Formula; Space group; System; Theory; Remark; Result
Sn(100)/thortveitite-structured Sc2Si2O7(111); -; -; ML-r2SCAN+rVV10 with HSE06 band edges; -; electron barrier 2.2 eV
S2Sn; P63mc; Fe atom occupying a Sn lattice site (FeSn); an ML model of the study of a defect (r2SCAN+rVV10, against HSE06's band edges); further charges may be stable; defect's formation energy in mid-gap, under the growth that favours it 1.2 eV
C6H16Cl6N4S4Re; P-1; -; ML-r2SCAN+rVV10; -; bulk modulus 15 GPa
amorphous Zn45Hf38In17 oxide; -; -; ML-r2SCAN+rVV10; a learned potential made the glass; density 7.6 g/cm³
LiIr2H6; Imm2; (010) surface; ML-RPBE; -; surface energy 0.3 J/m²
Hg2SeS; Pna21; (010) surface; an ML model of the study of adsorption in HSE06+D4 (starting from r2SCAN+rVV10's structures); -; adsorption energy of CO by HSE06+D4 -0.2 eV
interface between WRh3 and SiGe(001); -; -; ML-r2SCAN with HSE06 band edges; this method failed a lab check; electron barrier 0.8 eV
LiCoPO4; P21/c; -; ML-r2SCAN+U and HSE06; -; electronic permittivity 2.6
Fm-3m PbS(110) on I-42m Cu2CdSnTe4(101); -; -; ML-r2SCAN+rVV10; this method failed a lab check; work of separation 0.6 J/m²
CoIn2SrZn2; R-3m; -; ML-r²SCAN; -; plasma frequency 2.8 eV
film of trigonal SiO2(01-11) on hexagonal ZnS(0001)A [4H polytype]; -; -; ML-r2SCAN+rVV10 with HSE06 band edges; -; valence offset (film less substrate) -2.3 eV
interface between Au3Cu and 3C-SiC(110); -; -; ML-r2SCAN with HSE06 band edges; this method failed a lab check; electron barrier 0.5 eV